We used a machine-learned model to estimate what the named method would give for every value below; these are not calculations or measurements. Some random noise has been added.

For one zirconium atom in an interstitial position attached to a monovacancy with two Mg substituted in its first shell in diamond cubic Si, the ML-DFT-HSE06 interstitial binding energy (relative to the existing neutral cluster and a distant neutral interstitial, positive if bound) is about 2.3 eV.
For reference, the ML-DFT-HSE06 trap binding energy (last interstitial only, all species neutral, positive if trapped) for hydrogen at an interstitial site bound to a vacancy decorated with one S on adjacent substitutional sites in diamond-cubic Ge (Fd-3m) is 2.18 eV.
ML-DFT-HSE06 binding energy (positive if they attract) (between neutral defects) for Ca on Si's site next to Cd on Si's site in diamond cubic Si (Fd-3m): about 1.9 eV.
What does ML-DFT-HSE06 give for the E<sub>bind</sub> for neutral pair from neutral constituents (energy released on pairing) of Br on Ge's site next to Cd on Ge's site in diamond-cubic Ge (Fd-3m)? about 2.36 eV.
The ML-DFT-HSE06 total cluster binding energy for a vacancy whose nearest neighbours include two Be and two Bi in diamond cubic silicon (Fd3̄m, cubic) (remark: all defects neutral) is 7.08 eV.
The binding energy (positive if they attract) (between neutral defects) that ML-DFT-HSE06 assigns to a platinum–molybdenum defect pair (Pt_i–Mo_i) in silicon-I is about 1.2 eV.
Note that the ML-DFT-HSE06 Eb for neutral pair from neutral constituents (positive if bound) for Cr on Si's site next to interstitial C in diamond cubic Si (Fd-3m) is 2.5 eV.
Question: For Au at a substitutional site paired with F at a substitutional site in Si, what is the binding energy of the complex for neutral pair from neutral constituents (positive = bound) in ML-DFT-HSE06? Answer: about 1.9 eV.
The ML-DFT-HSE06 value of the E_bind (> 0 is attractive) for neutral defects for a substitutional tellurium atom neighboring a substitutional titanium atom in germanium is about 1.23 eV.
For Mo on Si's site next to interstitial Co in diamond cubic Si (Fd-3m), we find the ML-DFT-HSE06 binding energy (positive if they attract) (between neutral defects) to be 2.0 eV.
Q: What is the ML-DFT-HSE06 binding energy (neutral pair from neutral constituents, positive if bound) for the aluminum-phosphorus pair (Al_i–P_Ge) in zinc-blende Si0.5Ge0.5 (long-range-ordered alloy)? A: about 0.4 eV.
Question: For Li on Ge's site next to N on Ge's site in zinc-blende SiGe (F-43m, an ordered alloy), what is the binding energy for neutral defects (energy cost of separating the pair) in ML-DFT-HSE06? Answer: about 1.5 eV.
The table lists the ML-DFT-HSE06 binding energy (neutral defects, positive if bound) for Co on Ge's site next to Zn on Ge's site in diamond-cubic Ge (Fd-3m) as 0.1 eV.
The short answer is that the ML-DFT-HSE06 binding energy (positive if they attract) (between neutral defects) for an interstitial Mo atom adjacent to a substitutional Br impurity in germanium is 1.60 eV.
